ML-DFT (r2SCAN) gives intermetallic Y2Co2Ga (No. 15) an elastic anisotropy (universal index) of 0.32.
ML-DFT (r2SCAN) gives Cu2BiF6 (copper bismuth fluoride) (No. 31) an elastic anisotropy (universal index) of 1.03.